Machine-learning estimates, not calculations

{"compound": "4H-silicon carbide", "system": "pair made of a Ge atom occupying a C lattice site and a vanadium atom occupying a Si lattice site", "method": "ML-estimated HSE06 hybrid DFT", "binding energy of the complex for Ge_C^× + vanadium_Si′ ⇌ (Ge_C-vanadium_Si)′ (positive means attraction) [eV]": 0.34}
{"compound": "monoclinic HfO2", "system": "Ta_Hf-Co_i pair", "method": "ML-predicted HSE06", "complex binding energy, Ta_Hf(0) + Co_i(0) → Ta_Hf–Co_i(0) [eV]": 0.43}
{"compound": "germanium", "system": "O_Ge-Si_Ge complex", "method": "ML-HSE06", "charge-conserving binding energy for O_Ge(+2) + Si_Ge(0) → O_Ge–Si_Ge(+2) [eV]": 0.22}
{"compound": "α-Al2O3", "space_group": "R-3c", "system": "Mg on the Al sublattice and S substituting for O on neighbouring sites", "method": "surrogate HSE06", "fixed-charge binding energy (q = +3) [eV]": 2.51}